Estimates, from a fitted model

For each compound: ML-estimated bulk modulus K [GPa]; ML-estimated formation energy [eV/at.]; ML-estimated volume per atom [Å^3]; ML-estimated temperature of fusion [K]; ML-estimated room-temperature thermal conductivity [W/(m K)]
Na₀.₆Pm₀.₄ | 15, 0.06, 38.0, 670, 19.5
K₀.₆₉Na₁.₃₁MgC₂O₆ | 60, -2.1, 11.27, 1100, 2.42
SrSiF₆ | 52, -3.8, 12.12, 890, 2.68
CsAlH₃BV₂O₁₀ | 40, -2.3, 12.26, 990, 2.19
Sb8S3 | 41, -0.15, 27.2, 840, 1.09
Mg₃Be₉N₈ | 190, -1.2, 7.52, 1900, 23.4
SrBiS2I (I4/mmm) | 33, -1.2, 29.7, 1100, 0.60
Co₀.₅Fe₀.₅O | 160, -1.4, 10.51, 1800, 7.6